compound, space group, system, method, remark, result
Mg2BeIn8Te2P10 (210) surface, "Amm2, no. 38", from the bulk band edges, ML-HSE06, -, ionization energy 5.43 eV
Mg3SrO4, Pmmm, -, ML-HSE06, -, predicted E_g 4.67 eV
FrCsFe2Br3Cl3, "C2/c, no. 15", -, ML-r2SCAN+U+rVV10, -, hole mass 17.7 m0
amorphous P64Ta21Ge8Sr7 oxide, -, -, ML-r2SCAN+rVV10, a learned potential made the glass, material density 3.86 g/cm3
β-Al1.25In0.5Ga0.25O3/β-Al1.5Ga0.5O3 on β-AlGaO3(001), -, -, an ML model of a dielectric-dependent hybrid with spin–orbit coupling, this method failed a lab check, hole barrier from the first layer into the second layer 0.34 eV
Sr5GeBi2, "Pnma, no. 62", -, ML-r2SCAN+rVV10, -, hole mass 0.80 m0
amorphous La26.8Hf9.1Zr1.9O62.2, -, -, ML-r2SCAN with HSE06's shift, a learned potential made the glass; this method failed a lab check, predicted Tauc gap 5.17 eV
Ca6SrO8, Fm-3m, -, ML-r2SCAN, without LO-TO splitting, highest optical phonon frequency at Γ 516 cm⁻¹
amorphous In39As20Te29Se12, -, -, ML-r2SCAN+rVV10, a learned potential made the glass, elastic modulus (E) 33.0 GPa
Ni(111) on B-terminated NbB2(0001) (aluminium diboride type), -, -, ML-r2SCAN+rVV10, this method failed a lab check, work of separation W_sep 4.50 J m⁻²
Zr3Mn3CoSi2Ni2Ge4, "I-4m2, no. 119", -, ML-r2SCAN, -, bulk modulus 138 GPa
ordered Ge0.5Si0.5P, "R3m, no. 160", -, ML-r2SCAN, -, r2SCAN high-frequency relative permittivity 8.9
RuSi2, "P-62m, no. 189", "point defect V_Ru^{0}, Ru-rich", ML-r2SCAN, -, ΔE_f 3.36 eV
Sr3Mg2Cu2As4, "P-3m1, no. 164", point defect Rh_As, ML-r2SCAN with HSE06 band edges, further charges may be stable, (−1/0) charge transition level above the VBM 0.23 eV
B2Ti2O7, Fd-3m, -, ML-evGW0, -, predicted E_g 4.04 eV
AcMgBi2 (100) surface, "Pbcm, no. 57", -, ML-r2SCAN+rVV10, -, vacuum work function 3.91 eV